tetragonal Mn-Nb-V compound Mn4Nb3V6 (No. 119)
functional: ML-DFT-r2SCAN
resistivity–mean free path product along the best axis: 11 ×10⁻¹⁶ Ω m²

rhombohedral Zr-Cr-Co compound Zr3CrCo8 (No. 160)
functional: ML-DFT-r2SCAN
resistivity–mean free path product along the best axis: 16 ×10⁻¹⁶ Ω m²